Estimates, from a fitted model

# ML-estimated bulk modulus [gigapascals]; ML-estimated Debye temperature θ_D [K]; ML-estimated heat conductivity [W/(m K)]; ML-estimated enthalpy of formation [eV/at.]
Cs0.7968Rb0.0332Fe1.72Se2 (cesium rubidium iron selenide) is 21.1 160 1.2 -0.75
Ba2Ti3O8 (barium titanium oxide) is 119 440 2.3 -3.40
Be3Al2Ge6O18 is 154 600 7.6 -2.46
Sn(Mo3W4)2 intermetallic (R-3) is 278 350 28 0.02
zirconium pyroarsenate (ZrAs2O7) (Pa-3) is 78 430 5.9 -2.16
MnNi0.7Co0.3S2 is 72 330 2.0 -0.75
SnCr2O4 (tin chromium oxide) is 129 410 3.6 -2.06
NdMn2 intermetallic is 63 230 3.5 -0.04
Y2Pb2O7 (yttrium lead oxide) is 163 410 1.8 -2.36
RuIN (Pmmn) is 48.3 220 9 0.04
AgAu4O6F is 92 220 3.4 -0.24
SiCu is 119 430 46 -0.04
Mn5.7Rh0.3N (manganese rhodium nitride) is 135 450 9 -0.19
Ga0.94Al0.06HO2 (P21/c) is 126 630 4.6 -1.88
RhC6 is 167 640 48 0.26
YCu2O4 (yttrium copper oxide) is 158 470 4.3 -1.94
Er2GeSi4N6 is 141 570 5.3 -1.27
O4PtS is 28.2 220 6.6 -1.08
HgIr2Se4 (Fd-3m) is 99 180 2.4 -0.36
K0.5Rb0.5B5.67 (potassium rubidium boride) is 125 820 33 -0.15
Ti0.06Ge0.94 is 77 340 8 -0.02
CdPtS3 (cadmium platinum sulfide) is 67 240 4.1 -0.49
Ba3Pd9S13Zn is 65 240 1.5 -0.92
Sc6TaO12 (scandium tantalum oxide) is 184 600 3.4 -3.77
Y3CoGe5 (yttrium cobalt germanide) (R-3) is 93 330 7.2 -0.77
Bi2S1.75Se1.0115Te0.1785 is 40.6 180 0.66 -0.30
Cr4Co3Bi2O12 (chromium cobalt bismuth oxide) is 149 430 2.7 -1.82
Fe0.8Mn0.2 intermetallic is 140 440 28 0.01
RbAs5 (rubidium arsenide) (P21/m) is 15.4 160 1.1 -0.22
K3GaBr6 (potassium gallium bromide) is 13.6 140 0.56 -1.68
Ir0.8Fe0.2 intermetallic is 304 370 40 -0.04
Zr2LaO (zirconium lanthanum oxide) is 98 260 16 -1.59